## CsLaCdSe3 (Cmcm, orthorhombic)
ML-r2SCAN+rVV10 results
direction-averaged phonon thermal conductivity of the isotopically pure crystal at room temperature from the Boltzmann transport equation with r2SCAN: 1.06 W/m-K

## Ca4TiSn3Pd2O16 (P21, monoclinic), at 300 kelvin
ML-r2SCAN+U results
lattice thermal conductivity κ_l in the absence of isotopic disorder: 4.0 W/m-K

## Rh3RuO6 (R3, rhombohedral), at 300 kelvin
ML-r2SCAN results
lattice thermal conductivity κ_l in the absence of isotopic disorder: 48 W/m-K

## NaAlSe2 (R-3m, rhombohedral), at 300 kelvin
ML-r2SCAN results
lattice thermal conductivity κ_l in the absence of isotopic disorder: 3.8 W/m-K

## HgZn3S4 (Pmn21)
ML-r2SCAN results
direction-averaged phonon thermal conductivity of the isotopically pure crystal at room temperature from the Boltzmann transport equation with r2SCAN: 4.5 W/m-K

## Zn5N4Sr (P-1, triclinic), temperature: 300
ML-r2SCAN results
direction-averaged phonon thermal conductivity of the isotopically pure crystal at room temperature from the Boltzmann transport equation with r2SCAN: 2.18 W/m-K

## SrCaScGaO6 (P1, triclinic), at 300 kelvin
ML-r2SCAN+U results
lattice thermal conductivity κ_l in the absence of isotopic disorder: 3.18 W/m-K

## Si3B2As2 (P21, monoclinic), at 300 kelvin
ML-r2SCAN results
lattice thermal conductivity κ_l in the absence of isotopic disorder: 65 W/m-K